Estimated by a model fitted to DFT

The Hf–Ti complex (Hf$_\text{i}$–Ti$_\text{Hf}$) in monoclinic HfO$_{2}$ in P2$_{1}$/c, monoclinic was studied in ML-predicted HSE06 (remark: shallow levels aren't counted), where its (0/1-) charge transition level above the VBM equals 5.06 eV.